compound	space group	system	functional	remark	result
K3OsNb2O9	P4/mmm	neutral K monovacancy, K-rich regime	ML-r2SCAN+U	-	E_form 3.50 eV
amorphous B30Co20Fe38Zr12	-	-	ML-DFT (r2SCAN)	a learned potential made the glass	energy of formation -0.12 eV atom⁻¹
AlIn3GaSb5	P21	Al monovacancy, at the chemical potential limit most favorable to the defect	ML-r2SCAN+rVV10 with HSE06 band edges	further charges may be stable	formation energy for E_F in the middle of the band gap 1.82 eV
amorphous Co82Cu13Si5	-	-	ML-DFT (r2SCAN)	a learned potential made the glass	energy of formation 0.10 eV atom⁻¹
monoclinic Ba2TiO4(10-1) on top of hexagonal MoS2(0001)	-	-	ML-r2SCAN+rVV10 with HSE06 band edges	-	band offset VBM(Ba2TiO4) − VBM(MoS2) -0.86 eV
amorphous Y72Ga21Mg7 oxide	-	-	ML-r2SCAN+rVV10	a learned potential made the glass	elastic modulus 112 GPa
amorphous ZrO2 with a largely disordered Lu3W metal gate, with 2 O/nm² at the interface	-	-	ML-DFT (r2SCAN)	a learned potential made the glass; this method failed a lab check	effective work function 3.47 eV
amorphous Ti45Ni31Ta24 oxide	-	-	ML-r2SCAN with HSE06's shift	a learned potential made the glass; this method failed a lab check	estimated Tauc bandgap E_g 4.10 eV
RbPt2Se3	R-3m	neutral Se vacancy, Se-rich	ML-DFT (r2SCAN)	-	E_form 2.71 eV
Rb2Se2S7	P1	-	ML-DFT (r2SCAN)	-	estimated band gap E_g 1.79 eV
In2GeS4(100)	Fd-3m	-	an ML model of the study of adsorption in HSE06 (starting from r2SCAN's structures)	-	adsorption energy E_ads of OH calculated with the HSE06 hybrid functional 0.77 eV
Ba7Rh5	C2/m	-	ML-DFT (r2SCAN)	-	Drude plasma energy ħΩ_p 2.03 eV
Ti8Cr5H35C12N5O10	P-1	-	ML-hybrid DFT (HSE06)	-	estimated band gap E_g 2.38 eV
Ba2SnO4	I4/mmm	neutral O vacancy, O-rich	ML-hybrid DFT (HSE06)	-	E_form 4.55 eV
CaNi2P2	I4/mmm	Ca interstitial migration, path: the easiest	ML-r2SCAN on a learned potential's paths	-	activation energy for migration 0.41 eV
ZnScInSe4	P21/c	(011) surface	ML-r2SCAN+rVV10	-	surface formation energy 0.54 J m-2